Estimates, from a fitted model

Each compound, then its ML-estimated thermal conductivity [W/(m K)]
rubidium aluminum cobalt oxide RbAl$_{3}$CoO$_{6}$: 2.90
Cu$_{3}$GeP$_{7}$: 4.22
Sc0.57Yb1.43Si2O7: 3.90
ytterbium magnesium sulfide YbMg$_{2}$S$_{2}$: 2.73
SrMoH$_{4}$I$_{2}$O$_{11}$: 0.98
Rb$_{2}$PAgO$_{4}$: 0.89
sodium praseodymium cadmium phosphide Na$_{2}$PrCd$_{8}$P$_{7}$: 1.71
tantalum carbide TaC$_{2}$: 51
Li$_{2}$TiSeO$_{6}$: 2.82
LiInAs$_{2}$O$_{7}$ (C2/c): 4.21
cadmium beryllium selenide Cd$_{0.9}$Be$_{0.1}$Se: 2.68
Ge$_{3}$P$_{4}$: 8.7
NaSr$_{4}$Sb$_{3}$O$_{12}$: 2.18
Teflon (CF$_{2}$): 3.53
mercury zinc telluride Hg$_{0.5}$Zn$_{0.5}$Te: 1.36
CrS$_{4}$Te: 2.04
erbium calcium antimonide ErCaSb: 6.5
Na$_{3}$Lu$_{2}$I$_{6}$Cl$_{3}$: 0.68
intermetallic YbCd$_{2}$Bi$_{2}$: 1.95
intermetallic ZrTi$_{4}$Ni$_{3}$: 7.8
ordered Rb$_{0.5}$Na$_{0.5}$I (I4/mcm): 0.90
NiO28S6W3: 2.95
CaCuSiO$_{4}$: 3.56
gadolinium iron arsenide GdFe$_{4}$As$_{12}$: 3.26